Surrogate-model predictions

formula  functional  remark  work of separation W<sub>sep</sub> [J m⁻²]
film of NaI(110) (Fm-3m) on FeSi(100) (P2<sub>1</sub>3)  ML-predicted r²SCAN+rVV10  -  0.75
film of MgF<sub>2</sub>(100) (P4<sub>2</sub>/mnm) on HgCdO<sub>2</sub>(11-1) (C2/m)  ML-predicted r²SCAN+rVV10  -  0.56
film of V<sub>2</sub>AlC(0001) (P6<sub>3</sub>/mmc) on Sc<sub>2</sub>O<sub>2</sub>S(0001) (P6<sub>3</sub>/mmc)  ML-predicted r²SCAN+rVV10  this method failed a lab check: work of separation  2.02
film of Ti<sub>5</sub>Se<sub>4</sub>(110) (I4/m) on Bi<sub>2</sub>O<sub>3</sub>(010) (P2<sub>1</sub>/c)  ML-predicted r²SCAN+rVV10  this method failed a lab check: work of separation  0.95
I4/mcm Ni2B(101) on Pnma CoB(001)  ML-predicted r²SCAN+rVV10  -  4.56
film of MnAl(001) (P4/mmm) on ScTe(10-11) (P6<sub>3</sub>/mmc)  ML-predicted r²SCAN+rVV10  -  2.12
film of Ti<sub>2</sub>GaN(0001) (P6<sub>3</sub>/mmc) on Mg<sub>2</sub>Ge(110) (Fm-3m)  ML-predicted r²SCAN+rVV10  this method failed a lab check: work of separation  2.79
Fm-3m InTe(111) on Cmcm VB(010)  ML-predicted r²SCAN+rVV10  -  2.63
R-3m Sr3V2O8(0001) on R-3 La4Ti3O12(01-12)  ML-predicted r²SCAN+rVV10  -  1.73
film of MoTe<sub>2</sub>(001) (P2<sub>1</sub>/m) on Si(111) (Fd-3m)  ML-predicted r²SCAN+rVV10  this method failed a lab check: work of separation  0.91
film of Mg(0001) (P6<sub>3</sub>/mmc) on LuIr<sub>2</sub>(110) (Fd-3m)  ML-predicted r²SCAN+rVV10  -  3.2
film of Mg<sub>2</sub>PN<sub>3</sub>(100) (Cmc2<sub>1</sub>) on HfO<sub>2</sub>(11-1) (P2<sub>1</sub>/c)  ML-predicted r²SCAN+rVV10  -  1.2
film of Nb<sub>2</sub>O<sub>5</sub>(100) (C2/c) on YScO<sub>3</sub>(110) (Pnma)  ML-predicted r²SCAN+rVV10  -  1.96
film of PtAl(110) (P2<sub>1</sub>3) on LaSF(001) (P4/nmm)  ML-predicted r²SCAN+rVV10  this method failed a lab check: work of separation  1.29
film of Co(10-11) (P6<sub>3</sub>/mmc) on Ni<sub>3</sub>Sn<sub>4</sub>(100) (C2/m)  ML-predicted r²SCAN+rVV10  -  3.06
film of CdZnTe<sub>2</sub>(112) (P-4m2) [zincblende (110)] on BaBiO<sub>3</sub>(010) (C2/m)  ML-predicted r²SCAN+rVV10  -  0.95
R-3m CuCrO2(1-102) on F-43m CdTe(100)  ML-predicted r²SCAN+rVV10  -  0.51
Pnnm CrB4(001) on R-3m CdCN2(01-12)  ML-predicted r²SCAN+rVV10  this method failed a lab check: work of separation  1.77
P-3m1 PdTe2(0001) on Fm-3m HoAs(100)  ML-predicted r²SCAN+rVV10  -  0.76
Al(001) on Ta<sub>2</sub>C(0001)  ML-predicted r²SCAN+rVV10  this method has passed no lab check, and failed one on pairs that react  4.41
film of In(110) (I4/mmm) on BaAl<sub>2</sub>Te<sub>4</sub>(100) (P4/nbm)  ML-predicted r²SCAN+rVV10  this method failed a lab check: work of separation  0.28
film of PtCoO<sub>2</sub>(01-12) (R-3m) on Zn<sub>2</sub>SnO<sub>4</sub>(100) (Imma) [spinel (110)]  ML-predicted r²SCAN+rVV10  this method failed a lab check: work of separation  1.5
Ag(111) on LaInO<sub>3</sub>(100)  ML-predicted r²SCAN+rVV10  this method failed a lab check: a work of adhesion's change between two substrates  0.95
film of Al<sub>2</sub>O<sub>3</sub>(100) (C2/m) on LiH(100) (Fm-3m)  ML-predicted r²SCAN+rVV10  -  1.26